Within ML-r2SCAN with HSE06's shift, melt-quenched amorphous germanium-tellurium-sulfur (9 at.% Ge, 33 at.% Te and 58 at.% S) (remark: a learned potential made the glass; this method failed a lab check) is found to have a predicted Tauc gap of 1.02 eV. Within ML-r2SCAN with HSE06's shift, amorphous Co55B45 oxide (remark: a learned potential made the glass; this method failed a lab check) is found to have a predicted Tauc gap of 4.01 eV.